Output of a DFT surrogate for known or invented materials (not simulated directly):

Calculations on Sr5La9Si2Ni3C13 [I4/mcm] with ML-r²SCAN yield an interband ε2 (3 eV) of 8.1.
Calculations on Ca3LuSn12 [P4/mmm, No. 123] with ML-r²SCAN yield an interband ε2 (3 eV) of 7.77.
With ML-r²SCAN, we obtain for Rb8Ba3YAg8 [C2/m, No. 12] an interband ε2 (3 eV) of 3.78.
With ML-r²SCAN, we obtain for Li4Pt [I4/m, No. 87] an interband ε2 (3 eV) of 5.36.
With ML-r²SCAN, we obtain for Sr2Cu5Zn5 [Pmmm, No. 47] an interband ε2 (3 eV) of 5.59.
With ML-r²SCAN, we obtain for RuNiSb [Pnma] an interband ε2 (3 eV) of 12.3.
With ML-r²SCAN, we obtain for MgTa6Cu2 [I4/mmm] an interband ε2 (3 eV) of 15.5.
With ML-r²SCAN, we obtain for Ta5Ni6Ge [Immm, No. 71] an interband ε2 (3 eV) of 17.1.
With ML-r²SCAN, we obtain for Mg7Cu2 [P-3m1, No. 164] an interband ε2 (3 eV) of 3.85.
Calculations on Ca2MgRu [Cmcm, No. 63] with ML-r2SCAN+rVV10 yield an interband ε2 (3 eV) of 8.4.
Calculations on Rh2ScTiN4 [C2/m] with ML-r²SCAN yield an interband ε2 (3 eV) of 13.0.
Calculations on Ni2Pt9In [P4/mmm, No. 123] with ML-r²SCAN yield an interband ε2 (3 eV) of 12.6.